Within ML-HSE06 with spin–orbit coupling, a MgS₀.₄₃₇₅Se₀.₃₇₅Te₀.₁₈₇₅/In₀.₁₈₇₅Al₀.₅Ga₀.₃₁₂₅As₀.₂₅Sb₀.₇₅ heterostructure, (001) orientation, at the in-plane lattice constant of In₀.₃₇₅Al₀.₆₂₅As (remark: this method failed a lab check) is found to have a hole barrier from the first layer into the second of -1.98 eV. KTl2CoF6 (space group Fm-3m) was studied in ML-DFT-HSE06, where its electronic permittivity equals 2.86. Within ML-DFT-HSE06, GaSbO4 (space group Cmmm) is found to have an estimated band gap of 2.96 eV. the Td-WTe₂/1L Bi₂Te₃ junction was studied in ML-r2SCAN+rVV10, where its unrelaxed work of separation equals 0.25 J/m². BaCuAl₂ (space group R3m, #160) was studied in ML-DFT-r2SCAN, where its plasma frequency equals 4.24 eV. Within ML-DFT-r2SCAN, the (114) face of SrCdGa₄O₈ (space group I4̄2d, #122) is found to have a surface energy of 1.24 J/m2. BiOsO₄ (space group C2/c, #15) was studied in ML-DFT-r2SCAN (remark: without LO-TO splitting), where its highest zone-center phonon equals 766 cm-1. non-crystalline SiC₀.₄₀₈ (ρ = 1.994 g/cm³) was studied in ML-r2SCAN+rVV10 (remark: a learned potential made the glass), where its formation energy equals 0.41 eV/atom. Within ML-DFT-r2SCAN, a neutral Mn vacancy in Mn3Ir8 (space group C2/m) (Mn-rich) is found to have a formation energy of 2.69 eV. Within ML-DFT-r2SCAN, Hf₈Cu₁₁C₂O₇ (space group C222₁, #20) is found to have a resistivity at 300 K of 50 μΩ cm. the interface between Nb₅Sb₄ and AlGaSb₂ (001) was studied in ML-r2SCAN with HSE06 band edges (remark: this method failed a lab check), where its electron barrier equals 0.58 eV. Ni on Te's site in Ba2CaTeO6 (space group Fm-3m) was studied in ML-DFT-HSE06 (remark: further charges may be stable), where its transition level above valence band (+1/0) equals 0.78 eV.